# Neural-network predictions for possibly hypothetical materials

compound & symmetry & system & functional & remark & result \\
\hline
Mg₂CaLi₂ON₂ & P-1 & - & ML-r2SCAN+rVV10 & without LO-TO splitting & highest phonon wavenumber at q = 0 (without LO–TO splitting) 661 cm-1 \\
ThCdN₂ & Pna2₁ & neutral vacancy on the N sublattice, nitrogen-rich environment & ML-r²SCAN & - & E_form 2.16 eV \\
Ag(001)/scheelite-structured CaWO₄(001) interface & - & - & ML-r2SCAN+rVV10 & this method failed a lab check & work of separation (WoS) 0.47 J/m^2 \\
Cu₅Sm₂Nd₂As₇ & I-42m & (102) face & ML-r²SCAN & - & electron work function 3.97 eV \\